Machine-learning estimates, not calculations

At the ML-estimated r²SCAN+rVV10 level, the Nb4AlC3(0001) (P6_3/mmc)/Mo(100) (Im-3m) interface shows a W_sep of 4.63 J m-2. At the ML-estimated r²SCAN+rVV10 level, Cmcm CaAg(001) on R-3m YOF(0001) (remark: this method failed a lab check: work of separation) shows a W_sep of 0.62 J m-2. At the ML-estimated r²SCAN+rVV10 level, Ce(111) on TiSi2(010) (C54 structure) (remark: this method has passed no lab check, and failed one on pairs that react) shows a W_sep of 2.94 J m-2. At the ML-estimated r²SCAN+rVV10 level, the YCu5(10-10) (P6/mmm)/IrSi(101) (Pnma) interface shows a W_sep of 3.2 J m-2. At the ML-estimated r²SCAN+rVV10 level, the Sc4C3(110) (I-43d)/PbSe(100) (Fm-3m) interface shows a W_sep of 1.9 J m-2. At the ML-estimated r²SCAN+rVV10 level, the ZrRh3(100) (Pm-3m)/Cr3C2(001) (Pnma) interface shows a W_sep of 5.47 J m-2. According to ML-estimated r²SCAN+rVV10, the Ta2C(10-10) (P-3m1)/Y3Ge4(001) (Cmcm) interface has a W_sep of 3.44 J m-2. According to ML-estimated r²SCAN+rVV10, Fm-3m Cu(111) on Pm-3m YPd3(111) has a W_sep of 3.11 J m-2. At the ML-estimated r²SCAN+rVV10 level, P-6m2 WC(10-10) on Fm-3m Co2MnSi(110) shows a W_sep of 4.35 J m-2. At the ML-estimated r²SCAN+rVV10 level, the Ba2ZnSb2(010) (Ibam)/NaF(100) (Fm-3m) interface shows a W_sep of 0.38 J m-2. According to ML-estimated r²SCAN+rVV10, the ErMg(100) (Pm-3m)/ZnCN2(110) (I-42d) interface (remark: this method failed a lab check: work of separation) has a W_sep of 1.95 J m-2. According to ML-estimated r²SCAN+rVV10, the Cu(111) (Fm-3m)/Co2B(101) (I4/mcm) interface has a W_sep of 3.51 J m-2. According to ML-estimated r²SCAN+rVV10, the ThN(111) (Fm-3m)/YB6(111) (Pm-3m) interface has a W_sep of 2.99 J m-2. At the ML-estimated r²SCAN+rVV10 level, the GeS(001) (Pnma)/Sr2SnS4(100) (Ama2) interface shows a W_sep of 0.55 J m-2. At the ML-estimated r²SCAN+rVV10 level, the RuB2(001) (Pmmn)/LiF(100) (Fm-3m) interface (remark: this method failed a lab check: work of separation) shows a W_sep of 0.97 J m-2. According to ML-estimated r²SCAN+rVV10, the Ca2V2O7(100) (P-1)/Ba2ZrS4(001) (I4/mmm) interface has a W_sep of 1.06 J m-2. At the ML-estimated r²SCAN+rVV10 level, Fm-3m Ag(100) on Pnma SrY2O4(001) (remark: this method failed a lab check: work of separation) shows a W_sep of 0.98 J m-2. According to ML-estimated r²SCAN+rVV10, CuZn(110) on BeO(11−20) (wurtzite structure) (remark: this method failed a lab check: a work of adhesion's change between two substrates) has a W_sep of 0.53 J m-2. At the ML-estimated r²SCAN+rVV10 level, P6/mmm LaZn5(11-21) on I-42m V3S(101) shows a W_sep of 2.97 J m-2. At the ML-estimated r²SCAN+rVV10 level, P-3m1 PtSe2(0001) on Pm-3n Cr3Si(111) shows a W_sep of 2.5 J m-2. According to ML-estimated r²SCAN+rVV10, the YCu5(0001) (P6/mmm)/ThGe(100) (Fm-3m) interface has a W_sep of 2.35 J m-2. According to ML-estimated r²SCAN+rVV10, the Sr2Nb5O9(001) (P4/mmm)/Al(110) (Fm-3m) interface has a W_sep of 1.58 J m-2. According to ML-estimated r²SCAN+rVV10, Fm-3m VH2(110) on F-43m ZnTe(110) (remark: this method failed a lab check: work of separation) has a W_sep of 0.86 J m-2. At the ML-estimated r²SCAN+rVV10 level, the Fe3Al2Si4(010) (Cmcm)/Li2Se(111) (Fm-3m) interface (remark: this method failed a lab check: work of separation) shows a W_sep of 0.93 J m-2. At the ML-estimated r²SCAN+rVV10 level, the Hf2S(0001) (P6_3/mmc)/Cs(110) (Im-3m) interface shows a W_sep of 1.29 J m-2. At the ML-estimated r²SCAN+rVV10 level, the TiRu(100) (Pm-3m)/TiSi2(021) (Cmcm) interface shows a W_sep of 4.5 J m-2. According to ML-estimated r²SCAN+rVV10, Na(110)/Y-terminated YB2(11−21) (aluminium diboride structure) (remark: this method has passed no lab check, and failed one on pairs that react) has a W_sep of 0.79 J m-2. At the ML-estimated r²SCAN+rVV10 level, P-3m1 ZrTe2(0001) on P6/mmm NbAu2(11-20) shows a W_sep of 1.18 J m-2. According to ML-estimated r²SCAN+rVV10, Ni(111)/MgO(110) (rock salt structure) (remark: this method failed a lab check: a work of adhesion's change between two substrates) has a W_sep of 1.94 J m-2. At the ML-estimated r²SCAN+rVV10 level, the Ti5Se4(100) (I4/m)/BAs(110) (F-43m) interface (remark: this method failed a lab check: work of separation) shows a W_sep of 1.13 J m-2. At the ML-estimated r²SCAN+rVV10 level, F-43m ZnS(110) on Pnma Ca3AsN(100) shows a W_sep of 1.37 J m-2. According to ML-estimated r²SCAN+rVV10, Pm-3m YPd3(100) on P4/mbm YB4(100) has a W_sep of 2.95 J m-2.